{"formula": "NaYSi2O", "sg": "R-3m", "xc": "ML-r2SCAN + spin-orbit coupling", "magnitude of the valence-band spin splitting [meV]": 0.00}
{"formula": "GaLiAg₂F₆", "sg": "R-3m, rhombohedral", "xc": "ML-r2SCAN + spin-orbit coupling", "magnitude of the valence-band spin splitting [meV]": 0.00}
{"formula": "GaInLi₂Te₄", "sg": "I-42m, tetragonal", "xc": "ML-r2SCAN + spin-orbit coupling", "magnitude of the valence-band spin splitting [meV]": 0.08}
{"formula": "Ba4PaIr3O12", "sg": "R-3m", "xc": "ML-r2SCAN + spin-orbit coupling", "magnitude of the valence-band spin splitting [meV]": 0.00}
{"formula": "ZnSnAs3PbF13", "sg": "P4/nmm", "xc": "ML-r2SCAN + spin-orbit coupling", "magnitude of the valence-band spin splitting [meV]": 0.00}
{"formula": "InZr₃Sr₇N₉", "sg": "Amm2, orthorhombic", "xc": "ML-r2SCAN + spin-orbit coupling", "magnitude of the valence-band spin splitting [meV]": 0.17}
{"formula": "C₃H₈N₄O₂Te", "sg": "P2₁/c, monoclinic", "xc": "ML-r2SCAN + spin-orbit coupling", "magnitude of the valence-band spin splitting [meV]": 0.00}
{"formula": "LaHCl₂", "sg": "R3m, rhombohedral", "xc": "ML-r2SCAN + spin-orbit coupling", "magnitude of the valence-band spin splitting [meV]": 15.28}
{"formula": "Bi2GeO5", "sg": "P2/c", "xc": "ML-r2SCAN + spin-orbit coupling", "magnitude of the valence-band spin splitting [meV]": 0.00}
{"formula": "BAlN₂", "sg": "P3m1, trigonal", "xc": "ML-r2SCAN + spin-orbit coupling", "magnitude of the valence-band spin splitting [meV]": 0.06}
{"formula": "Mg₃LiAgO₄", "sg": "Cm, monoclinic", "xc": "ML-r2SCAN + spin-orbit coupling", "magnitude of the valence-band spin splitting [meV]": 2.44}
{"formula": "Tl2SrTe2", "sg": "Cmcm", "xc": "ML-r2SCAN + spin-orbit coupling", "magnitude of the valence-band spin splitting [meV]": 0.00}